Surrogate-model predictions

Task: estimate the ML-predicted r2SCAN+rVV10 result for tetragonal TiSb2(110) covered by cubic ZrIr3(111).
Answer: work of interfacial separation 3.57 J/m^2

Task: estimate the ML-predicted r2SCAN+rVV10 result for cubic SrF2(110) covered by orthorhombic TiSi(110) (remark: this method failed a lab check: work of separation).
Answer: work of interfacial separation 0.87 J/m^2

Q: What does ML-predicted r2SCAN+rVV10 give for cubic PbTe(100) covered by hexagonal WN(10-10) (remark: this method failed a lab check: work of separation)?
A: The work of interfacial separation is 0.52 J/m^2.

Q: What does ML-predicted r2SCAN+rVV10 give for hexagonal NbN(10-12) covered by cubic ScAl3(111)?
A: The work of interfacial separation is 3.3 J/m^2.